{"formula": "CdTe (cadmium telluride)", "sg": "P6_3mc", "case": "Sb_Te defect", "xc": "ML-r2SCAN+rVV10 with HSE06 band edges", "remark": "further charges may be stable", "acceptor level (1-/0) above Ev [eV]": 0.38}